Surrogate-model predictions for known or invented materials (not first-principles results):

Calculations on amorphous zinc gallium magnesium tungsten oxide (Zn0.75Ga0.12Mg0.07W0.06O1.18) with ML-r2SCAN (remark: a learned potential made the glass) yield a static dielectric constant of 13.1.
Calculations on amorphous Te-Ca-Se (33 at.% Ca and 14 at.% Se, balance Te) with ML-r2SCAN (remark: a learned potential made the glass) yield a static dielectric constant of 19.9.
Calculations on amorphous La-doped In2O3 (9 cation % La) with ML-r2SCAN (remark: a learned potential made the glass) yield a static dielectric constant of 16.8.
With ML-r2SCAN, we obtain for amorphous Si48Y27Ca25 oxide (remark: a learned potential made the glass) a static dielectric constant of 10.0.
With ML-r2SCAN, we obtain for amorphous Y90Zr5La5 oxide (remark: a learned potential made the glass) a static dielectric constant of 18.9.
Calculations on amorphous S12Al19Se69 with ML-r2SCAN (remark: a learned potential made the glass) yield a static dielectric constant of 8.6.
With ML-r2SCAN, we obtain for amorphous Fe84La16 oxide (remark: a learned potential made the glass) a static dielectric constant of 17.2.
With ML-r2SCAN, we obtain for amorphous Hf79Lu13Zr8 oxide (remark: a learned potential made the glass) a static dielectric constant of 19.0.
Calculations on amorphous Ge-Se-As (35 at.% Se and 24 at.% As, balance Ge) with ML-r2SCAN (remark: a learned potential made the glass) yield a static dielectric constant of 18.4.
Calculations on amorphous Si26.2B8.3Al5.2O35.6N24.7 with ML-r2SCAN (remark: a learned potential made the glass) yield a static dielectric constant of 5.75.
Calculations on amorphous Ga-Se-Te (45 at.% Se and 8 at.% Te, balance Ga) with ML-r2SCAN (remark: a learned potential made the glass) yield a static dielectric constant of 12.9.
Calculations on amorphous Zr72Ni11Ti9Hf8 oxide with ML-r2SCAN (remark: a learned potential made the glass) yield a static dielectric constant of 23.2.
Calculations on amorphous Te-Ge-Se (24 at.% Ge and 6 at.% Se, balance Te) with ML-r2SCAN (remark: a learned potential made the glass) yield a static dielectric constant of 25.9.
With ML-r2SCAN, we obtain for (SiO<sub>2</sub>)<sub>0.857</sub>(Y<sub>2</sub>O<sub>3</sub>)<sub>0.074</sub>(B<sub>2</sub>O<sub>3</sub>)<sub>0.069</sub> glass (remark: a learned potential made the glass) a static dielectric constant of 5.14.
Calculations on amorphous Al14.6W13.5Y7.5O46.4N18.1 with ML-r2SCAN (remark: a learned potential made the glass) yield a static dielectric constant of 13.7.
With ML-r2SCAN, we obtain for amorphous gallium tin oxide (Ga0.75Sn0.25O1.625) (remark: a learned potential made the glass) a static dielectric constant of 12.4.